* Sc3GeS2 in P6322, no. 182, (0001) surface plane: ML-DFT-LDA work function 4.34 eV
* Zn6Ga5 in Cmmm, no. 65, (111) surface plane: ML-r2SCAN meta-GGA work function 4.21 eV